Machine-learning estimates, not calculations

4H-silicon carbide, pair made of a Ti substitutional on Si and a vanadium substitutional on Si by estimated HSE06 hybrid DFT => binding energy E_b for (Ti_Si-vanadium_Si)^- from Ti_Si^0 + vanadium_Si^- (positive = bound) 0.19 eV
monoclinic hafnia, La_Hf-O_i by surrogate HSE06 hybrid DFT => binding energy E_b for n-type limit, E_F = E_c (positive = bound) 0.17 eV
Si (silicon), Co_i-F_i by estimated HSE06 hybrid DFT => binding energy E_b for (Co_i-F_i)^0 from Co_i^+ + F_i^- (positive = bound) 0.95 eV
low quartz (silicon dioxide), Cu_i-O_i by ML-estimated HSE06 hybrid DFT => binding energy E_b for (Cu_i-O_i)^+ from Cu_i^+ + O_i^0 (positive = bound) 1.15 eV
A-type lanthana, N_O-Li_i by ML-HSE06 hybrid DFT => binding energy E_b for (N_O-Li_i)^+ from N_O^0 + Li_i^+ (positive = bound) 0.02 eV
monoclinic HfZrO4 (HZO) (Pc, No. 7), C_O-Sr_Hf, ordered alloy by surrogate HSE06 hybrid DFT => binding energy E_b for (C_O-Sr_Hf)^4+ from C_O^6+ + Sr_Hf^2- (positive = bound) 2.81 eV
α-Al2O3 (R-3c), Ba on Al's site next to N on O's site by ML-predicted HSE06 hybrid DFT => binding energy E_b for E_F = E_v + E_g/2 (positive = bound) -0.73 eV
GaN (gallium(III) nitride), Se_N-N_i by ML-predicted HSE06 hybrid DFT => binding energy E_b for neutral defects (positive = bound) 0.97 eV